crystal & symmetry & system & method & result \\
\hline
intermetallic Fe$_{3}$Ag$_{2}$Pd$_{4}$ (001) & No. 139 & - & ML-DFT (r2SCAN) & ΔE_O* (r2SCAN) 1.85 eV \\
RhB & Pnma & (210) surface & ML-DFT (r2SCAN) & r2SCAN-calculated adsorption energy E$_{ads}$ for OOH 2.68 eV \\
RbSiTe$_{2}$ (001) & No. 121 & - & an ML model of the study of adsorption in HSE06+D4 (starting from r2SCAN's structures) & ΔE$_{ads}$(CO) at the HSE06-D4 level -0.27 eV \\
ScHf$_{4}$C$_{5}$ (scandium hafnium carbide) & No. 166 & (01$\bar{1}$2) facet & ML-RPBE & *CH$_{3}$ adsorption energy ΔE from RPBE 0.19 eV \\
intermetallic ZrNi (110) & No. 221 & - & ML-DFT (r2SCAN) & ΔE_H* (r2SCAN) -0.85 eV \\
PdSi & Pnma & (011) surface & ML-RPBE & N adsorption energy (RPBE) 0.40 eV \\
Ca$_{13}$La$_{6}$N$_{9}$ (calcium lanthanum nitride) & No. 1 & (01$\bar{1}$) facet & an ML model of the study of adsorption in HSE06 (starting from r2SCAN+rVV10's structures) & adsorption energy E$_{ads}$ of CO calculated with the HSE06 hybrid functional -1.80 eV \\
Li$_{6}$Mn$_{2}$Ga$_{3}$Ag$_{6}$Ge$_{2}$ (11$\bar{2}$0) & No. 156 & - & ML-RPBE & H adsorption energy (RPBE) -0.16 eV \\
YFePt6 & P4/mmm & (111) surface & an ML model of the study of adsorption in HSE06+D4 (starting from r2SCAN's structures) & ΔE$_{ads}$ of N (HSE06-D4) 0.02 eV \\
Na2GaAlS4 & I-4 & (100) surface & an ML model of the study of adsorption in HSE06 (starting from r2SCAN's structures) & hybrid-DFT (HSE06) adsorption energy for *H 0.61 eV \\
Y28Ga12Si2C21 & P-1 & (001) surface & ML-RPBE & H adsorption energy (RPBE) -0.58 eV \\
full-Heusler Ni$_{2}$TiSn (110) & - & - & an ML model of the study of adsorption in HSE06+D4 (starting from r2SCAN's structures) & ΔE$_{ads}$(CO) at the HSE06-D4 level -2.28 eV \\
intermetallic AlCo$_{4}$Ga (310) & No. 12 & - & ML-RPBE & C adsorption energy (RPBE) 1.64 eV \\
intermetallic Mg$_{4}$AlPb (110) & No. 125 & - & an ML model of the study of adsorption in HSE06 (starting from r2SCAN's structures) & hybrid-DFT (HSE06) adsorption energy for *Cl -1.91 eV \\
intermetallic Hf$_{6}$RhAg$_{5}$ (100) & No. 65 & - & ML-DFT (r2SCAN) & r2SCAN-calculated adsorption energy E$_{ads}$ for H$_{2}$O -0.95 eV \\
SrCoAgGe (strontium cobalt silver germanide) & No. 160 & (12$\bar{3}$2) facet & ML-DFT (r2SCAN) & r2SCAN-calculated adsorption energy E$_{ads}$ for CO -1.75 eV \\
intermetallic V$_{5}$Cr$_{4}$Ru (10$\bar{1}$4) & No. 166 & - & ML-DFT (r2SCAN) & ΔE_H* (r2SCAN) -0.96 eV \\
monocalcium gallate (CaGa$_{2}$O$_{4}$) & No. 166 & (0001) facet & an ML model of the study of adsorption in HSE06 (starting from r2SCAN's structures) & hybrid-DFT (HSE06) adsorption energy for *F 2.54 eV \\
Co$_{6}$Sn$_{2}$B (cobalt tin boride) & No. 225 & (111) facet & ML-DFT (r2SCAN) & ΔE_H* (r2SCAN) -0.78 eV \\
intermetallic Ti$_{4}$ZnGa$_{3}$ (113) & No. 69 & - & ML-RPBE & O adsorption energy (RPBE) -2.43 eV \\
Co$_{3}$PdTe$_{8}$ (cobalt palladium telluride) & No. 12 & (001) facet & an ML model of the study of adsorption in HSE06 (starting from r2SCAN's structures) & hybrid-DFT (HSE06) adsorption energy for *H 0.26 eV \\
Cd$_{2}$GeSiP$_{4}$ (100) & No. 82 & - & an ML model of the study of adsorption in HSE06+D4 (starting from r2SCAN+rVV10's structures) & ΔE$_{ads}$ of O (HSE06-D4) -0.83 eV \\
intermetallic Mn$_{2}$CoAl$_{3}$ (001) & No. 123 & - & ML-RPBE & *OH adsorption energy ΔE from RPBE -1.03 eV \\
CaNiSi$_{2}$O$_{6}$ (001) & No. 15 & - & an ML model of the study of adsorption in HSE06 (starting from r2SCAN's structures) & hybrid-DFT (HSE06) adsorption energy for *O 3.23 eV \\
Ga$_{4}$SiAs$_{3}$ (110) & No. 215 & - & ML-RPBE & *CO adsorption energy ΔE from RPBE -0.38 eV \\
intermetallic V$_{3}$MnGa (510) & No. 12 & - & an ML model of the study of adsorption in HSE06+D4 (starting from r2SCAN's structures) & ΔE$_{ads}$ of S (HSE06-D4) -3.28 eV \\
intermetallic Mn$_{2}$W$_{5}$Ir$_{13}$ (001) & No. 123 & - & ML-RPBE & N adsorption energy (RPBE) -0.65 eV \\
Ti$_{5}$Ru$_{6}$P$_{3}$ (titanium ruthenium phosphide) & No. 160 & (0001) facet & ML-RPBE & N adsorption energy (RPBE) -1.20 eV \\
Ti$_{2}$As (titanium arsenide) & No. 141 & (001) facet & an ML model of the study of adsorption in HSE06+D4 (starting from r2SCAN's structures) & ΔE$_{ads}$ of H (HSE06-D4) -0.88 eV \\
Y2Zr & C2/m & (100) surface & ML-DFT (r2SCAN) & ΔE_O* (r2SCAN) -3.68 eV \\
La$_{2}$ThUTe$_{12}$ (lanthanum thorium uranium telluride) & No. 38 & (120) facet & ML-RPBE & S adsorption energy (RPBE) -0.44 eV \\
La$_{10}$AlGe$_{12}$Ru$_{9}$Pt$_{3}$ (100) & No. 44 & - & ML-RPBE & H adsorption energy (RPBE) -0.70 eV \\